A fitted model's guesses for real and hypothetical materials:

crystal & symmetry & case & functional & remark & result \\
\hline
scheelite-type ReNaO$_4$ & - & - & ML-DFT-HSE06 & - & E$_{form}$ -1.79 eV atom⁻¹ \\
R3m NiS(10-11) on Fm-3m LiH(100) & - & - & ML-r2SCAN+rVV10 & this method failed a lab check & work of separation 0.71 J/m² \\
two-layer MnSb$_2$Te$_4$ slab & - & - & ML-r2SCAN+rVV10 & this method failed a lab check & work of separation 0.314 J/m² \\
Y2Cu2Au & P4/mbm & (110) surface & an ML model of the study of adsorption in HSE06+D4 (starting from r2SCAN's structures) & - & E$_{ads}$(H) from HSE06+D4 -0.89 eV \\
monoclinic Ni$_2$SiSe$_3$ & Cc, monoclinic & vacancy on the Se sublattice (V$_\text{Se}$), at the defect's most favorable μ limit & ML-r2SCAN with HSE06 band edges & further charges may be stable & formation energy with the Fermi level at midgap 1.89 eV \\
tetragonal intermetallic Mg$_{21}$Zn$_2$Bi$_2$Au$_7$ & I4$_1$/amd, tetragonal & - & ML-DFT-r2SCAN & - & G 26.1 GPa \\
tetragonal AgHg$_2$AlS$_4$ (silver mercury aluminum sulfide) & I-42m, tetragonal & interstitial H atom (H$_\text{i}$) & ML-DFT-HSE06 & further charges may be stable & transition level ε(+/0) measured from the VBM 1.57 eV \\
tetragonal intermetallic La$_2$Ir$_4$InSn$_3$ & P-4m2, tetragonal & - & ML-DFT-r2SCAN & - & predicted bandgap 0.00 eV \\
HfC/Si (110) contact & - & - & ML-DFT-r2SCAN & - & specific interfacial energy 1.10 J/m² \\
amorphous Zn77In23 oxide & - & - & ML-r2SCAN+rVV10 & a learned potential made the glass & tensile modulus 95 GPa \\
β-Ga$_{0.5}$Al$_{1.5}$O$_3$–β-Ga$_{1.25}$Al$_{0.75}$O$_3$ heterointerface grown on β-Ga$_2$O$_3$(001) & - & - & an ML model of a dielectric-dependent hybrid with spin–orbit coupling & this method failed a lab check & ΔE$_c$ (β-Al$_{0.75}$Ga$_{1.25}$O$_3$ relative to β-Al$_{1.5}$Ga$_{0.5}$O$_3$) -0.64 eV \\
F-43m NiMnSb(111) on Fm-3m ThGe(100) & - & - & ML-r2SCAN+rVV10 & this method failed a lab check & work of separation 2.49 J/m² \\
orthorhombic BaSnS$_3$ (barium tin sulfide) & Pnma, orthorhombic & interstitial H atom (H$_\text{i}$) & ML-DD-RSH-CAM & further charges may be stable & transition level ε(0/-) measured from the VBM 1.99 eV \\
tetragonal EuTb$_2$S$_4$ (europium terbium sulfide) & I-42d, tetragonal & - & ML-r2SCAN, averaged at 300 K, over all directions & - & mean hole effective mass m$_h$* 20.5 m0 \\
monoclinic CaAlO$_3$ (calcium aluminum oxide) & C2/m, monoclinic & - & ML-DFT-r2SCAN & - & effective mass of holes 3.2 m0 \\
orthorhombic MgSrO$_3$ (magnesium strontium oxide) & Pnma, orthorhombic & pair of Mg_Sr and Sr_Mg antisite defects, charge: 0 & ML-r2SCAN+U & - & close anti-site pair energy 3.08 eV \\
Zr2VGe2 & P4/mbm & (110) surface & ML-RPBE & - & carbon adsorption energy calculated with the RPBE functional 1.17 eV \\
orthorhombic ZnCaSrSbP & Cmc2$_1$, orthorhombic & - & ML-r2SCAN and r2SCAN+rVV10 & - & total (electronic + ionic) dielectric constant 16.3 \\
orthorhombic intermetallic Sc$_6$Co$_2$Rh & Immm, orthorhombic & - & ML-DFT-r2SCAN & - & E$_{form}$ -0.33 eV atom⁻¹ \\
Tl (10-10) [P6$_3$/mmc]/CdSe (110) [F-43m] interface & - & - & ML-r2SCAN+rVV10 & this method failed a lab check & work of separation 0.54 J/m² \\
monoclinic LaRe$_2$Sb$_2$ (lanthanum rhenium antimonide) & P2$_1$/m, monoclinic & - & ML-DFT-r2SCAN & - & predicted bandgap 0.00 eV \\
tetragonal Sr$_3$Be$_2$Cu$_3$As$_8$ (strontium beryllium copper arsenide) & P4/nmm, tetragonal & - & ML-DFT-r2SCAN & - & G 35.7 GPa \\
Al (111) [Fm-3m] on top of SrTiO$_3$ (110) [Pm-3m] & - & - & ML-r2SCAN+rVV10 with HSE06 band edges & this method failed a lab check & φ$_{Bn}$ 0.11 eV \\
GaO & P63/mmc & N on O's site & ML-r2SCAN+rVV10 with HSE06 band edges & further charges may be stable & transition level ε(0/-) measured from the VBM 0.92 eV \\
HfSi (110) [Pnma]/Xe (111) [Fm-3m] interface & - & - & ML-r2SCAN+rVV10 & this method failed a lab check & work of separation 0.24 J/m² \\
a-Ge–Te (49 at.% Ge and 51 at.% Te) & - & - & ML-DFT-HSE06 & a learned potential made the glass & predicted band gap E$_g$ excluding band-tail states 1.26 eV \\
monoclinic K$_2$Cu$_2$P$_2$O$_7$F$_2$ & C2/c, monoclinic & - & ML-PBEsol+U & - & total (electronic + ionic) dielectric constant 7.2 \\
Mn3Tc7NiMo7 & P4/n & - & ML-DFT-r2SCAN & - & E$_{form}$ -0.03 eV atom⁻¹ \\
cubic Sr$_3$Ga$_8$Si$_2$Pt & Fm-3m, cubic & neutral vacancy on the Si sublattice (V$_\text{Si}$), μ_Si at the Si-rich limit & ML-DFT-r2SCAN & - & E$_f$ 0.76 eV \\
CrB/ZnSe (110) contact & - & - & ML-DFT-r2SCAN & - & specific interfacial energy 2.43 J/m² \\
rhombohedral ordered CdSe$_{0.2}$S$_{0.8}$ & R3m, rhombohedral & substitutional N impurity at the Se site (N$_\text{Se}$), at the defect's most favorable μ limit & ML-r2SCAN+rVV10 with HSE06 band edges & further charges may be stable & formation energy with the Fermi level at midgap 2.78 eV \\
orthorhombic MgNd$_2$O$_4$ (magnesium neodymium oxide) & Pnma, orthorhombic & pair of Mg_Nd and Nd_Mg antisite defects, charge: 0 & ML-DFT-r2SCAN & - & close anti-site pair energy 1.57 eV \\